# ML estimates for possibly hypothetical materials (not calculations)

Si21.6Al16.8Y1.6O38.4N21.6 glass / ML-r²SCAN (remark: a learned potential made the glass) / estimated E_gap (incl. tail states) 3.48 eV
Sr0.5Pb0.5ZrO3/SrSnO3 interface, pseudomorphic on LaScO3(001) / an ML model of a dielectric-dependent hybrid + SOC (remark: this method failed a lab check) / band offset CBM(second layer) − CBM(first layer) -1.45 eV
Na2BiO4 in Pbca, (001) surface / ML-r²SCAN / γ_surf 0.42 J/m2
calcium tin oxide (CaSn2O3) in No. 62 / ML-r2SCAN+rVV10, averaged at 300 K / ⟨mh*⟩ 0.96 m_e
cesium mercury vanadium chloride (CsHgVCl6) in No. 5, (010) surface / ML-r²SCAN / VBM depth below vacuum 6.17 eV
Pm-3m MgPd(100) on I-42d CuGaS2(101) / ML-r2SCAN+rVV10 (remark: this method failed a lab check) / W_sep 1.71 J/m2
intermetallic Fe2Ni3Sn in No. 11 / ML-r²SCAN / estimated bandgap energy 0.00 eV
indium rhodium oxide (In7RhO12) in No. 2, (110) surface / ML-r²SCAN / γ_surf 1.05 J/m2
thallium cerium yttrium sulfide (Tl3CeY2S6) in No. 12 / ML-r2SCAN+rVV10 / incompressibility 49.4 GPa
Sc6S2Se in Pnma, (001) surface / ML-r2SCAN+rVV10 / workfunction 3.37 eV
ordered InAs0.25P0.75 in No. 215, selenium dopant on a phosphorus site (Se_P) / ML-DD-RSH-CAM (remark: further charges may be stable) / transition level ε(+1/0) measured from the VBM 1.17 eV
intermetallic BaMg5Ni6Pt2 in No. 156, (01-12) surface / ML-RPBE / energy of adsorption of CH3 (GGA-RPBE) 0.52 eV
intermetallic Y3Ir2Au3 in No. 189 / ML-r²SCAN / ρ(300 K) 27.3 μΩ-cm
Si (001) with a CaMg2 overlayer, with Zn segregated at the interface / ML-r2SCAN with HSE06 band edges (remark: this method failed a lab check) / barrier height ΦBn 0.25 eV
CdSe0.1875Te0.8125/In0.5625Ga0.4375Sb interface, pseudomorphic on CdTe(001) / ML-HSE06 + SOC (remark: this method failed a lab check) / band offset CBM(second layer) − CBM(first layer) -0.30 eV
Y39.3Sr2.5O51.8N6.4 glass / ML-r²SCAN (remark: a learned potential made the glass) / ε(0) 18.8